Neural-network predictions for possibly hypothetical materials (not calculations).

| formula | method | remark | interfacial work of separation [J/m^2] |
|---|---|---|---|
| AlTi₄N₃(0001) (P6₃/mmc) on a SnO₂(110) (P4₂/mnm) substrate, coincidence cell 2 | ML-r2SCAN+rVV10 | this method failed a lab check | 4.21 |
| Pa-3 PdAs2(111) on P63mc MgTe(10-10) | ML-r2SCAN+rVV10 | this method failed a lab check | 1.00 |
| Na₂S(110) (Fm-3m) on an AlSb(111)A (F-43m) substrate, coincidence cell 3 | ML-r2SCAN+rVV10 | this method failed a lab check | 0.90 |
| F-43m InP(110) on Fm-3m ThO2(110) | ML-r2SCAN+rVV10 | this method failed a lab check | 1.06 |
| P6/mmm AlB2(10-12) on P4/nmm LaCuOSe(100) | ML-r2SCAN+rVV10 | this method failed a lab check | 1.35 |
| Na₂O(111) (Fm-3m) on a ThN(111) (Fm-3m) substrate | ML-r2SCAN+rVV10 | this method failed a lab check | 1.26 |
| Ba₂TiO₄(10-1) (P2₁/c) on an AgYTe₂(100) (P-42₁m) substrate | ML-r2SCAN+rVV10 | this method failed a lab check | 0.94 |
| Zr₅Si₃(0001) (P6₃/mcm) on a MgGeAs₂(110) (I-42d) substrate | ML-r2SCAN+rVV10 | this method failed a lab check | 2.61 |
| Sr₂NBr(0001) (R-3m) on a Ba₂In₂O₅(100) (Ima2) substrate | ML-r2SCAN+rVV10 | this method failed a lab check | 1.10 |
| In₂Ge₂O₇(111) (C2/m) on an Ag₃PS₄(110) (Pmn2₁) substrate | ML-r2SCAN+rVV10 | this method failed a lab check | 0.71 |
| Fe(100) (Im-3m) on a Ba₂PdF₆(100) (Cmce) substrate | ML-r2SCAN+rVV10 | this method failed a lab check | 1.15 |
| MoP(10-11) (P-6m2) on a CsPbF₃(100) (Pm-3m) substrate | ML-r2SCAN+rVV10 | this method failed a lab check | 0.85 |